Learned estimates of DFT results for possibly hypothetical materials (not simulated directly)

compound, space group, method, estimated band gap [eV]
tetragonal MgZnZr, "I4mm, tetragonal", ML-r2SCAN meta-GGA, 0.00
orthorhombic Al2Co5Zn, "Cmmm, orthorhombic", ML-r2SCAN meta-GGA, 0.00